Surrogate-model predictions

compound, space group, case, functional, remark, result
hafnium oxide, Pca2₁, La_Hf-W_Hf pair, ML-predicted HSE, shallow levels aren't counted, charge-state transition level (7-/5-) referenced to the VBM 5.92 eV
alpha-alumina, -, complex of a C-on-Al substitution and the vanadium interstitial, ML-estimated HSE, shallow levels aren't counted, charge-state transition level (1+/2+) referenced to the VBM 3.76 eV